| Formula | Symmetry | Functional | Remark | Result |
|---|---|---|---|---|
| Gd₃O₆V | Cmc2₁ | ML-r2SCAN | - | electronic contribution to the dielectric constant from r2SCAN 4.7 |
| amorphous Si93B7 at 2.238 g/cm³ | - | ML-r2SCAN+rVV10 | a learned potential made the glass | per-atom formation energy 0.3 eV per atom |